Values estimated by a neural network for materials that may not exist (not first-principles results)

amorphous (In$_{2}$O$_{3}$)$_{0.324}$(SnO$_{2}$)$_{0.46}$(Ga$_{2}$O$_{3}$)$_{0.115}$(HfO$_{2}$)$_{0.101}$ by ML-r²SCAN+rVV10 (remark: a learned potential made the glass) => density ρ 6.78 g/cm³
amorphous Si$_{0.65}$Sr$_{0.26}$Al$_{0.09}$O$_{0.507}$N$_{0.792}$ by ML-r²SCAN+rVV10 (remark: a learned potential made the glass) => density ρ 3.39 g/cm³
amorphous Zn20Se80 by ML-r²SCAN+rVV10 (remark: a learned potential made the glass) => density ρ 4.46 g/cm³
amorphous P4Te47Se49 by ML-r²SCAN+rVV10 (remark: a learned potential made the glass) => density ρ 5.01 g/cm³
amorphous Te$_{49}$Se$_{51}$ (at.%) by ML-r²SCAN+rVV10 (remark: a learned potential made the glass) => density ρ 5.16 g/cm³
amorphous Si56Sc44 oxide by ML-r²SCAN+rVV10 (remark: a learned potential made the glass) => density ρ 2.92 g/cm³
amorphous Si$_{54}$Te$_{32}$Se$_{14}$ (at.%) by ML-r²SCAN+rVV10 (remark: a learned potential made the glass) => density ρ 3.76 g/cm³
amorphous (SiO$_{2}$)$_{0.718}$(P$_{2}$O$_{5}$)$_{0.282}$ by ML-r²SCAN+rVV10 (remark: a learned potential made the glass) => density ρ 2.38 g/cm³
amorphous (SrO)$_{0.529}$(Y$_{2}$O$_{3}$)$_{0.176}$(HfO$_{2}$)$_{0.294}$ by ML-r²SCAN+rVV10 (remark: a learned potential made the glass) => density ρ 5.79 g/cm³
amorphous (B$_{2}$O$_{3}$)$_{0.299}$(GeO$_{2}$)$_{0.54}$(Nb$_{2}$O$_{5}$)$_{0.161}$ by ML-r²SCAN+rVV10 (remark: a learned potential made the glass) => density ρ 3.20 g/cm³
amorphous (SiO$_{2}$)$_{0.713}$(Li$_{2}$O)$_{0.149}$(MgO)$_{0.138}$ by ML-r²SCAN+rVV10 (remark: a learned potential made the glass) => density ρ 2.40 g/cm³
amorphous Ta69Ga25Bi6 oxide by ML-r²SCAN+rVV10 (remark: a learned potential made the glass) => density ρ 7.10 g/cm³
amorphous (SnO$_{2}$)$_{0.802}$(In$_{2}$O$_{3}$)$_{0.138}$(Ga$_{2}$O$_{3}$)$_{0.06}$ by ML-r²SCAN+rVV10 (remark: a learned potential made the glass) => density ρ 6.57 g/cm³
amorphous Mg75Al17Hf8 oxide by ML-r²SCAN+rVV10 (remark: a learned potential made the glass) => density ρ 3.77 g/cm³
amorphous Ge$_{2}$Sb$_{10}$Te$_{84}$S$_{4}$ (at.%) by ML-r²SCAN+rVV10 (remark: a learned potential made the glass) => density ρ 5.69 g/cm³
Ni$_{71}$Nb$_{15}$Al$_{10}$Mg$_{4}$ glass (at.%) by ML-r2SCAN (remark: a learned potential made the glass) => density ρ 8.08 g/cm³
amorphous Si52Hf48 oxide by ML-r²SCAN+rVV10 (remark: a learned potential made the glass) => density ρ 5.39 g/cm³
amorphous Si65Sb11In7Te17 by ML-r²SCAN+rVV10 (remark: a learned potential made the glass) => density ρ 4.17 g/cm³
amorphous La54Ba34Zr12 oxide by ML-r²SCAN+rVV10 (remark: a learned potential made the glass) => density ρ 5.76 g/cm³
amorphous In82Cu18 oxide by ML-r²SCAN+rVV10 (remark: a learned potential made the glass) => density ρ 6.75 g/cm³
amorphous (Al$_{2}$O$_{3}$)$_{0.235}$(SiO$_{2}$)$_{0.407}$(HfO$_{2}$)$_{0.358}$ by ML-r²SCAN+rVV10 (remark: a learned potential made the glass) => density ρ 4.80 g/cm³
amorphous (HfO$_{2}$)$_{0.693}$(Nb$_{2}$O$_{5}$)$_{0.163}$(Ta$_{2}$O$_{5}$)$_{0.144}$ by ML-r²SCAN+rVV10 (remark: a learned potential made the glass) => density ρ 7.65 g/cm³
amorphous As$_{28}$Se$_{24}$S$_{48}$ (at.%) by ML-r²SCAN+rVV10 (remark: a learned potential made the glass) => density ρ 3.31 g/cm³
amorphous Al52Ni48 oxide by ML-r²SCAN+rVV10 (remark: a learned potential made the glass) => density ρ 4.09 g/cm³
a-In0.55B0.26Si0.19Ox by ML-r²SCAN+rVV10 (remark: a learned potential made the glass) => density ρ 4.99 g/cm³
amorphous Ge$_{29}$Te$_{16}$S$_{55}$ (at.%) by ML-r²SCAN+rVV10 (remark: a learned potential made the glass) => density ρ 3.29 g/cm³
amorphous Ta$_{67}$Sb$_{27}$S$_{6}$ (at.%) by ML-r²SCAN+rVV10 (remark: a learned potential made the glass) => density ρ 13.13 g/cm³
amorphous Hf51Al30Sc19 oxide by ML-r²SCAN+rVV10 (remark: a learned potential made the glass) => density ρ 6.97 g/cm³
amorphous Hf45Zr39Si16 oxide by ML-r²SCAN+rVV10 (remark: a learned potential made the glass) => density ρ 6.78 g/cm³
amorphous Sb$_{70}$Te$_{30}$ (at.%) by ML-r²SCAN+rVV10 (remark: a learned potential made the glass) => density ρ 6.09 g/cm³
Ta$_{65}$Zr$_{35}$ glass (at.%) by ML-r2SCAN (remark: a learned potential made the glass) => density ρ 12.37 g/cm³
Nb$_{64}$Fe$_{18}$Al$_{11}$B$_{7}$ glass (at.%) by ML-r2SCAN (remark: a learned potential made the glass) => density ρ 7.55 g/cm³